Surrogate-model predictions

[ML-predicted r²SCAN+rVV10] monoclinic Ga₄GeO₈(201̄) with a cubic LiGa(100) overlayer (remark: this method failed a lab check: work of separation): work of interfacial separation = 0.88 J/m^2
[ML-predicted r²SCAN+rVV10] tetragonal TiAl₃(101) with a cubic NbRh₃(111) overlayer: work of interfacial separation = 4.47 J/m^2
[ML-predicted r²SCAN+rVV10] cubic TaC(100) with a tetragonal Nb₃B₂(100) overlayer: work of interfacial separation = 4.07 J/m^2
[ML-predicted r²SCAN+rVV10] tetragonal Ta₅Si₃(101) with a hexagonal Zr(101̄1) overlayer: work of interfacial separation = 4.31 J/m^2